Surrogate-model predictions

estimated DFT-HSE06 gives Sr on Ga's site next to Ti on Ga's site in β-Ga2O3 (C2/m) a binding energy (energy released on pairing) for Fermi level in the middle of the gap of 0.67 eV.
ML-DFT-HSE06 predicts that a calcium–phosphorus defect pair (Ca_Si–P_Si) in α-quartz silicon(IV) oxide has a binding energy (energy released on pairing) for (Ca_Si–P_Si)^{3-} from Ca_Si^{2-} + P_Si^{-} of -0.26 eV.
ML-estimated DFT-HSE06 gives a carbon–chromium defect pair (C_Al–Cr_i) in corundum (aluminum(III) oxide) a binding energy (energy released on pairing) for (C_Al–Cr_i)^{3-} from C_Al^{3-} + Cr_i^{0} of 3.71 eV.
ML-estimated DFT-HSE06 predicts that a manganese–hydrogen defect pair (Mn_B–H_i) in cubic boron nitride (#216) has a binding energy (energy released on pairing) for (Mn_B–H_i)^{0} from Mn_B^{-} + H_i^{+} of 2.52 eV.
surrogate DFT-HSE06 gives an aluminum–manganese defect pair (Al_Hf–Mn_Hf) in tetragonal hafnium(IV) silicate (#141) a binding energy (energy released on pairing) for (Al_Hf–Mn_Hf)^{3-} from Al_Hf^{-} + Mn_Hf^{2-} of -0.5 eV.
estimated DFT-HSE06 gives a tin–strontium defect pair (Sn_Zr–Sr_Zr) in monoclinic zirconium(IV) oxide (#14) a binding energy (energy released on pairing) for (Sn_Zr–Sr_Zr)^{2-} from Sn_Zr^{0} + Sr_Zr^{2-} of 0.24 eV.
ML-DFT-HSE06 predicts that a strontium–chromium defect pair (Sr_Cu–Cr_i) in cubic red copper oxide (#224) has a binding energy (energy released on pairing) for Fermi level in the middle of the gap of -0.09 eV.
estimated DFT-HSE06 gives a chromium–fluorine defect pair (Cr_i–F_i) in elemental silicon a binding energy (energy released on pairing) for (Cr_i–F_i)^{0} from Cr_i^{+} + F_i^{-} of 1.06 eV.